Estimated by a model fitted to DFT

{"formula": "rock-salt GdSb(100)/tetragonal MoSi2(001)", "xc": "estimated r²SCAN+rVV10", "work of separation W_sep [J/m2]": 1.86}
{"formula": "tetragonal TaMoN(001)/cubic NaBr(100)", "xc": "estimated r²SCAN+rVV10", "remark": "this method failed a lab check: work of separation", "work of separation W_sep [J/m2]": 0.61}
{"formula": "hexagonal TaS2(0001)/rhombohedral CuAlO2(11-20)", "xc": "estimated r²SCAN+rVV10", "remark": "this method failed a lab check: work of separation", "work of separation W_sep [J/m2]": 0.71}
{"formula": "orthorhombic ZrSi(111)/hexagonal Ti2AlC(0001)", "xc": "estimated r²SCAN+rVV10", "work of separation W_sep [J/m2]": 3.75}
{"formula": "cubic LaRh2(100)/tetragonal WO3(001)", "xc": "estimated r²SCAN+rVV10", "remark": "this method failed a lab check: work of separation", "work of separation W_sep [J/m2]": 2.64}
{"formula": "TiSi2(111) (Fddd)/rhombohedral SrZrN2(10-14)", "xc": "estimated r²SCAN+rVV10", "remark": "this method failed a lab check: work of separation", "work of separation W_sep [J/m2]": 1.25}
{"formula": "marcasite-type OsSb2(010)/tetragonal ScPO4(100)", "xc": "estimated r²SCAN+rVV10", "work of separation W_sep [J/m2]": 0.46}
{"formula": "rhombohedral Ni3S2(10-11)/monoclinic MoO2(010)", "xc": "estimated r²SCAN+rVV10", "work of separation W_sep [J/m2]": 0.69}